{"compound": "AgNpSbTe4", "space_group": "P21", "method": "ML-r2SCAN+rVV10", "hole effective mass [m0]": 0.74}
{"compound": "YScTl2TeS3", "space_group": "P2/c", "method": "ML-r2SCAN+rVV10", "hole effective mass [m0]": 0.35}
{"compound": "BiMgF5", "space_group": "C2/c", "method": "ML-DFT (r2SCAN)", "hole effective mass [m0]": 2.80}
{"compound": "ZnInAlS4", "space_group": "I-4", "method": "ML-DFT (r2SCAN)", "hole effective mass [m0]": 1.44}
{"compound": "Sc2Nb4Ge2O15", "space_group": "P4/mmm", "method": "ML-DFT (r2SCAN)", "hole effective mass [m0]": 2.05}
{"compound": "K4RaP2", "space_group": "R-3m", "method": "ML-DFT (r2SCAN)", "hole effective mass [m0]": 3.5}
{"compound": "Sr5Tl2Pd2O11", "space_group": "P-31m", "method": "ML-DFT (r2SCAN)", "hole effective mass [m0]": 5.2}
{"compound": "Bi2TeSe2", "space_group": "C2/m", "method": "ML-r2SCAN+rVV10", "hole effective mass [m0]": 0.54}
{"compound": "Cs3Sr3P2IO12", "space_group": "C2/m", "method": "ML-DFT (r2SCAN)", "hole effective mass [m0]": 7.4}
{"compound": "KBe2AlF8", "space_group": "R-3m", "method": "ML-DFT (r2SCAN)", "hole effective mass [m0]": 12.3}
{"compound": "Na16Hg3Te8", "space_group": "P4/mmm", "method": "ML-r2SCAN+rVV10", "hole effective mass [m0]": 0.98}
{"compound": "BaBe2Si2O7", "space_group": "Pnma", "method": "an ML model of a calculation of effective masses (r2SCAN on HSE06's structure, without spin-orbit coupling)", "direction-averaged hole mass [m0]": 5.9}
{"compound": "CaPr2Lu2O7", "space_group": "P21", "method": "ML-r2SCAN, without spin-orbit coupling, averaged at 300 K, over all directions", "direction-averaged hole mass [m0]": 2.79}
{"compound": "Eu3Tl5Cd2Br2Cl13", "space_group": "P-1", "method": "ML-r2SCAN+rVV10", "hole effective mass [m0]": 37}
{"compound": "(NH4)2IrCl6", "space_group": "P21/c", "method": "ML-r2SCAN+rVV10", "hole effective mass [m0]": 5.7}
{"compound": "C3H3N3O2", "space_group": "P21/c", "method": "ML-r2SCAN+rVV10", "hole effective mass [m0]": 6.2}
{"compound": "NaCaGeO3(OH)", "space_group": "P-1", "method": "ML-DFT (r2SCAN)", "hole effective mass [m0]": 9.2}
{"compound": "AgScP2S6", "space_group": "P-31c", "method": "ML-r2SCAN+rVV10", "hole effective mass [m0]": 2.34}
{"compound": "Ca2CdIrO6", "space_group": "R-3", "method": "ML-DFT (r2SCAN)", "hole effective mass [m0]": 2.32}
{"compound": "Zn3SrS4", "space_group": "I-42m", "method": "ML-HSE06 with spin-orbit coupling where it matters, averaged at 300 K, over all directions", "average hole effective mass (HSE06) [m0]": 0.93}
{"compound": "ordered BaGe0.5Si0.5P2", "space_group": "Fddd", "method": "ML-DFT (r2SCAN)", "hole effective mass [m0]": 0.84}
{"compound": "CuZnP4O12", "space_group": "C2/c", "method": "ML-DFT (r2SCAN)", "hole effective mass [m0]": 13.7}
{"compound": "Y2MgZrO6", "space_group": "R3", "method": "ML-DFT (r2SCAN)", "hole effective mass [m0]": 4.0}
{"compound": "Ba4B8SeO19", "space_group": "Cc", "method": "ML-DFT (r2SCAN)", "hole effective mass [m0]": 15.0}
{"compound": "C11H14ClNO3S", "space_group": "P-1", "method": "ML-r2SCAN+rVV10", "hole effective mass [m0]": 11.0}
{"compound": "AlPSe2S2", "space_group": "P1", "method": "ML-r2SCAN+rVV10", "hole effective mass [m0]": 1.05}
{"compound": "C16H15N3OTe", "space_group": "P-1", "method": "ML-r2SCAN+rVV10", "hole effective mass [m0]": 6.7}
{"compound": "BiZnWO6", "space_group": "Cc", "method": "ML-r2SCAN+U", "hole effective mass [m0]": 3.21}
{"compound": "Rb2IrSe3O12", "space_group": "C2/m", "method": "ML-DFT (r2SCAN)", "hole effective mass [m0]": 4.8}
{"compound": "Hf2O(AsO4)2", "space_group": "C2/m", "method": "ML-DFT (r2SCAN)", "hole effective mass [m0]": 4.2}
{"compound": "Tb3S3BrCl2O9", "space_group": "Pnma", "method": "ML-r2SCAN+rVV10", "hole effective mass [m0]": 4.6}
{"compound": "Sr2Cu2Se3", "space_group": "C2/m", "method": "ML-DFT (r2SCAN)", "hole effective mass [m0]": 0.77}